Approximate values from a learned model for possibly hypothetical materials (not simulated directly).

When Sc6Mn2Al3Si4Ni4 in R3m is calculated with ML-r2SCAN meta-GGA, the ΔHf is -0.69 eV per atom.